Machine-learning estimates, not calculations

orthorhombic perovskite NaMgF₃(101) with a cubic Ir(100) overlayer; ML-predicted r2SCAN+rVV10 (remark: this method failed a lab check: work of separation); W_sep 0.72 J/m^2
P63/mmc WSe2(0001) on Fm-3m NaCl(110); ML-predicted r2SCAN+rVV10; W_sep 0.24 J/m^2